formula & space group & system & functional & remark & result \\
\hline
AgLuTe2 & P-42_1m & - & ML-r2SCAN+rVV10 & without LO-TO splitting & maximum zone-center phonon frequency (no LO-TO splitting) 153 cm^-1 \\
SmKSe2 & R-3m & - & ML-r²SCAN & - & isotopically pure average lattice thermal conductivity at room temperature (r2SCAN, BTE) 3.8 W/(m K) \\
AgZn2BiTe4 & I-42m & Ag and Zn on each other's sites, charge: 0 & ML-r2SCAN+rVV10 & - & E_f (close antisite pair) 0.01 eV \\
Au(001) deposited on MgF2(101) (rutile type) & - & - & ML-r2SCAN+rVV10 with HSE06 band edges & - & electron injection barrier 3.82 eV \\
CsInF4 & P4/mbm & (100) surface, from the bulk band edges & ML-r²SCAN & - & ionization energy 8.43 eV \\
amorphous In89As11 oxide & - & - & ML-r²SCAN & a learned potential made the glass & εs 15.6 \\
CaPdS2 & C2/c & - & ML-r2SCAN+rVV10 & without LO-TO splitting & maximum zone-center phonon frequency (no LO-TO splitting) 345 cm^-1 \\
Si0.87Sc0.13O1.77N0.11 glass & - & - & an ML model of a learned potential & - & specific mass 2.39 g/cc \\
TmSb2O4Cl(12-31) surface & P3_2 & from the bulk band edges & ML-HSE06 & 4f levels left out & ionization energy 6.55 eV \\
ZnS(110) [F-43m]/Si(100) [Fd-3m] stack & - & - & ML-r2SCAN+rVV10 with HSE06 band edges & - & valence band offset of the film with respect to the substrate -1.62 eV \\
Te60Se17Ga16As7 glass & - & - & ML-r2SCAN+D3 & a learned potential made the glass & formation energy E_f -0.10 eV/atom \\
CuAu(101) deposited on Mo2C(111) (ζ-Fe2N type) & - & - & ML-r2SCAN+rVV10 & this method failed a lab check & work of separation (WoS) 2.90 J m-2 \\
Cr(110) deposited on Li2SiO3(100) (lithium metasilicate type) & - & - & ML-r2SCAN+rVV10 with HSE06 band edges & - & electron injection barrier 2.49 eV \\
ScAg2Sr & Pnma & - & ML-r²SCAN & - & Drude plasma frequency 2.38 eV \\
film of Ca5Si3 on AlN(0001) & - & - & ML-r2SCAN with HSE06 band edges & this method failed a lab check & electron injection barrier 2.05 eV \\
Si0.77Mg0.15Sr0.08O0.94N0.55 glass & - & - & ML-r²SCAN & a learned potential made the glass & predicted bandgap with tail states 3.46 eV \\
Bi4Au4Cs(001) surface & P4_2/nmc & - & ML-r²SCAN & - & work function 2.30 eV \\
Au(100) [Fm-3m]/In2Ge2O7(111) [C2/m] interface & - & - & ML-r2SCAN+rVV10 with HSE06 band edges & this method failed a lab check & electron injection barrier 0.92 eV \\
HfZrO4(001) [P-1] [baddeleyite (001)]/RbCaF3(100) [Pm-3m] stack, fit 2 & - & - & ML-r2SCAN+rVV10 with HSE06 band edges & - & valence band offset of the film with respect to the substrate 2.47 eV \\
largely disordered LaTc electrode on a-ZrO2, with 7 interfacial O atoms per nm² & - & - & ML-r²SCAN & a learned potential made the glass & unrelaxed W_sep 3.77 J m-2 \\
IrSn2Ca2Sr6O14 & P2_12_12 & - & ML-r²SCAN & - & ε_elec from r2SCAN 4.09 \\
amorphous Fe77Te23 oxide & - & - & ML-r²SCAN & a learned potential made the glass & εs 16.5 \\
SnBi32Ca15O64 & C2/m & - & ML-r2SCAN+rVV10 & - & formation enthalpy -1.86 eV/atom \\
SrGe0.75Zr0.25O3/AgSbO3, (001) orientation, at the in-plane lattice constant of Y0.5Bi0.5Sc0.75Lu0.25O3 & - & - & an ML model of a dielectric-dependent hybrid + spin-orbit coupling & this method failed a lab check & valence band offset of the first layer with respect to the second layer -0.63 eV \\
Lu3Fe electrode on a-ZrO2 & - & - & ML-r²SCAN & a learned potential made the glass & unrelaxed W_sep 4.37 J m-2 \\
KTcO4 & I41/a & Mo on Tc's site & ML-r2SCAN with HSE06 band edges & further charges may be stable & (0/-) level relative to the valence band maximum 2.52 eV \\
ScAgYNaO4 & P2_1/m & - & ML-r²SCAN & - & shear elastic modulus 41.3 GPa \\
Ba4Ga8CoGe4P3 & I4mm & - & ML-r²SCAN & - & predicted band gap 0.00 eV \\
BiScO3/YIn0.25Sc0.75O3, (001) orientation, at the in-plane lattice constant of LaGaO3 & - & - & an ML model of a dielectric-dependent hybrid + spin-orbit coupling & this method failed a lab check & valence band offset of the first layer with respect to the second layer 1.03 eV \\
BaBTe2F & P4/nmm & - & ML-r2SCAN+rVV10 & - & CBM effective mass 0.33 m0 \\
Mo2ZnCaO6 & Pbam & - & ML-G0W0 with spin-orbit coupling & - & predicted band gap 1.28 eV \\
ZnMgGe2P4 & I-4 & - & ML-r2SCANh & - & total (electronic + ionic) dielectric constant 10.8 \\